# Output of a DFT surrogate for possibly hypothetical materials

formula & symmetry & system & functional & remark & result \\
\hline
PdSn on BeTe(001) & - & - & ML-r2SCAN meta-GGA & - & interface energy 0.9 J/m² \\
P2$_1$/m Pt$_6$Si$_5$(001) on a P6$_3$/mmc BN(0001) substrate, lattice match 2 & - & - & ML-r2SCAN+rVV10 & this method failed a lab check & work of separation 0.4 J/m² \\
Ti$_4$WIr$_3$ & I4/mmm & - & ML-r2SCAN meta-GGA & - & estimated band gap 0.0 eV \\
CdIn$_4$Sb$_4$Se & Cm & Sb$_{\mathrm{Se}}$ defect & ML-DD-RSH-CAM & further charges may be stable & transition level above valence band (0/-1) 0.0 eV \\
In0.0625Ga0.9375As0.5625Sb0.4375/In0.5Al0.5As0.75P0.25 on In0.75Al0.25As(001) & - & - & ML-HSE06 + spin-orbit coupling & this method failed a lab check & electron barrier from the first layer into the second 0.3 eV \\
Cu2NiPd18Au3 & P4/mmm & - & ML-r2SCAN meta-GGA & - & formation energy 0.0 eV per atom \\
Ti$_6$InGe & P$\bar{6}$m2 & - & ML-r2SCAN meta-GGA & - & estimated band gap 0.0 eV \\
K$_6$Ta$_4$N$_{10}$·4H$_2$O & P$\bar{1}$ & - & ML-r2SCAN meta-GGA & - & static dielectric constant 9 \\
P dissolved in Cu at 750 K & - & - & ML-r2SCAN meta-GGA & - & free energy of segregation to grain boundaries -0.8 eV \\
Ca$_3$RuO$_6$ & R$\bar{3}$ & - & ML-r2SCAN meta-GGA & - & bulk modulus 116 GPa \\
I4$_1$md NbAs(001) on a Fd$\bar{3}$m CoAl$_2$O$_4$(100) substrate & - & - & ML-r2SCAN+rVV10 & this method failed a lab check & work of separation 3.1 J/m² \\
a-Ge$_{36}$Se$_{20}$Si$_8$Te$_{36}$ & - & - & ML-r2SCAN+rVV10 & a learned potential made the glass & Young's modulus 24 GPa \\
Sn3N4 & Fd-3m & B on N's site & ML-HSE06 hybrid DFT & further charges may be stable & transition level above valence band (+1/0) 1.5 eV \\
CoSi$_2$ on a β-Ga$_2$O$_3$(010) substrate & - & - & ML-r2SCAN meta-GGA & - & interface energy 1.4 J/m² \\
Ho$_2$Ir$_2$Se$_7$ & Pnma & - & ML-r2SCAN meta-GGA & - & mean electron effective mass 0.8 electron masses \\
ZrSiO & Cmcm & - & ML-r2SCAN meta-GGA & - & estimated band gap 0.0 eV \\
La19Y3Mg6N26 & Imm2 & - & ML-r2SCAN meta-GGA & - & electronic permittivity by r2SCAN 8 \\
MgAgGa & Pmma & neutral V$_{\mathrm{Ga}}$ defect, Ga-rich & ML-r2SCAN meta-GGA & - & formation energy 0.5 eV \\
CrZn$_{16}$Sn$_{15}$Sb$_{16}$As$_{16}$ & P1 & - & ML-r2SCAN+rVV10 & - & bulk modulus 57 GPa \\
Ba3Sr2Mn3Zn2Cl20 & I-4 & - & ML-r2SCAN+U & - & mean electron effective mass 1.7 electron masses \\
BiSmTa$_2$O$_8$ & P2$_1$ & - & ML-r2SCAN meta-GGA & - & shear modulus 70 GPa \\
amorphous Te32Si13S55 & - & - & ML-r2SCAN+rVV10 & a learned potential made the glass & density 3.4 g/cm³ \\
Ni$_2$Pt$_3$ & P4/mbm & - & ML-r2SCAN meta-GGA & - & bulk modulus 236 GPa \\
AlSb/AlAs0.375P0.625 on GaAs0.3125Sb0.6875(001) & - & - & ML-HSE06 + spin-orbit coupling & this method failed a lab check & hole barrier from the first layer into the second 0.8 eV \\